Every entry in this file is a machine-learned estimate of what the listed functional would return, not a calculated or measured result. Some random noise has been added.

Applied to the Zn4V cluster in germanium (remark: all defects neutral), ML-predicted HSE06 gives the overall binding energy as about 3.9 eV.
This section concerns a defect pair in SiGe (F-43m) with a single Ag interstitial next to Y on the Si sublattice, whose defect-pair binding energy (all species neutral, positive for attraction) in ML-predicted HSE06 is about 2.4 eV.
With ML-predicted HSE06, the neutral-pair binding energy for the 1NN complex of one Ta atom in place of a host Si atom with Zn substituting for Si in Si (Fd-3m) is 1.6 eV.
The neutral binding energy (referenced to the two isolated neutral defects, positive if pairing is favoured) obtained with ML-predicted HSE06 for one Nb atom in an interstitial position directly beside Co at an interstitial site in Ge (Fd-3m) is 1.6 eV.
